Task: estimate the ML-r2SCAN+rVV10 result for amorphous W74Hf26 oxide (remark: a learned potential made the glass).
Answer: energy of formation -2.56 eV per atom